At the ML-PBEsol level, As$_2$OZr$_2$ in No. 227 shows a shear modulus of 49 GPa. According to ML-r2SCAN, the Al host with Ca solute at T = 800 K has a free energy of segregation to grain boundaries of -1.06 eV. According to ML-r2SCAN, Al$_5$Cu$_4$Hf$_2$ScZr$_4$ in No. 8 has a bulk modulus of 120 GPa. At the ML-HSE06 + spin-orbit coupling level, In$_{0.5}$Al$_{0.1875}$Ga$_{0.3125}$As/In$_{0.9375}$Ga$_{0.0625}$As$_{0.5625}$P$_{0.4375}$ on a (001) In$_{0.75}$Al$_{0.25}$As substrate (remark: this method failed a lab check) shows a hole barrier from the first layer into the second of 0.12 eV. According to ML-r²SCAN+rVV10, the TiAl-terminated antiperovskite-type Ti$_3$AlC(111)–Na(110) interface (remark: this method failed a lab check) has a work of separation of 1.35 J/m². According to ML-HSE06 + spin-orbit coupling, InP/In0.5Al0.5As on InP0.8125Sb0.1875(001) (remark: this method failed a lab check) has an electron barrier from the first layer into the second of 0.19 eV. According to an ML model of a dielectric-dependent hybrid + spin-orbit coupling, β-(Al$_x$Ga$_{1-x}$)$_2$O$_3$ (x = 0.125)/β-Al$_{1.25}$In$_{0.25}$Ga$_{0.5}$O$_3$ on a (010) β-Al$_{0.5}$In$_{0.5}$GaO$_3$ substrate (remark: this method failed a lab check) has a hole barrier from the first layer into the second of 0.20 eV. According to ML-r2SCAN, Co$_4$NiSi in No. 97 has a predicted band gap of 0.00 eV. According to ML-r²SCAN with HSE06 band edges, F on O's site in In(NO3)3 in Cc (remark: further charges may be stable) has a transition level above valence band (+1/0) of 1.89 eV. At the ML-r2SCAN level, HfMnSn4GeMo in P-4m2 shows a resistivity at 300 K of 67 μΩ cm. According to ML-r2SCAN, glassy Si$_{0.75}$Al$_{0.2}$Ta$_{0.05}$O$_{1.6}$N$_{0.22}$ (remark: a learned potential made the glass) has a predicted gap with tail states of 3.55 eV. According to ML-PBEsol+U, O$_6$Rb$_3$Sr$_2$U in No. 12 has a static dielectric constant of 12.9. According to ML-r2SCAN, the W host with H solute at T = 800 K has a free energy of segregation to grain boundaries of -1.38 eV. At the ML-r²SCAN+U+rVV10 level, C$_4$H$_{20}$MnN$_4$O$_{18}$V$_6$ in No. 2 shows a hole mass of 16.1 m_e. According to an ML model of a dielectric-dependent hybrid + spin-orbit coupling, the NaTaO3–CsTa0.75Nb0.25O3 heterointerface, strained to YInO3 (001) (remark: this method failed a lab check) has a hole barrier from the first layer into the second of -0.10 eV. According to an ML model of a learned potential, amorphous Al73Sc17Ti7Si3 oxide has a density of 3.13 g/cm³.